Surrogate-model predictions

Crystal; Theory; Remark; Work of separation W_sep [J/m^2]
B1 MgO (100) deposited on orthorhombic P (010); ML-r²SCAN+rVV10; -; 0.4
Sn-terminated 211 MAX-type Ti₂SnC (0001) with a Bi (0001) overlayer; ML-r²SCAN+rVV10; this method has passed no lab check, and failed one on pairs that react; 0.65
tetragonal ZnSiAs₂ (110) deposited on tetragonal Cu₂ZnGeSe₄ (101); ML-r²SCAN+rVV10; -; 0.92
tetragonal FeNi (001) deposited on kesterite-type Cu₂ZnSnS₄ (001); ML-r²SCAN+rVV10; this method failed a lab check: work of separation; 2.66
pyrochlore Bi₂Ir₂O₇ (111) deposited on face-centered cubic Rh (111); ML-r²SCAN+rVV10; -; 2.78
cubic AuZn (100) deposited on monoclinic NbTe₂ (101̄); ML-r²SCAN+rVV10; -; 0.74
cubic TaN (100) deposited on B2 TbZn (100); ML-r²SCAN+rVV10; -; 2.82
C40-type VSi₂ (112̄1) with a Hf (0001) overlayer; ML-r²SCAN+rVV10; this method has passed no lab check, and failed one on pairs that react; 4.15
Fm-3m Th(100) on Pm-3m Pd3Sn(100); ML-r²SCAN+rVV10; -; 3.89
M-LiTa₃O₈ (110) deposited on tetragonal InGaAs₂ (100) [zincblende (110)]; ML-r²SCAN+rVV10; -; 0.42
hexagonal SrAg₅ (0001) deposited on trigonal Ti₂O (101̄0); ML-r²SCAN+rVV10; -; 2.95
C40-type VSi₂ (112̄1) with a W (110) overlayer; ML-r²SCAN+rVV10; this method has passed no lab check, and failed one on pairs that react; 4.81